# Surrogate-model predictions

Crystal	Space group	Theory	Result
PdSn9In2	#123	ML-DFT-r2SCAN	resistivity × MFP, worst axis 15.8 ×10⁻¹⁶ Ω m²
Ba3TlSe4Cl	#8	ML-r2SCAN+rVV10 shifted to the HSE06 gap	direct absorption coefficient at 589 nm 0.1 per μm
BaSnTa2O8	P-3	ML-DFT-r2SCAN	predicted band gap volume deformation potential -1.46 eV
V2NMo	#123	ML-DFT-r2SCAN	interband imaginary permittivity ε″ at 5 eV 10.6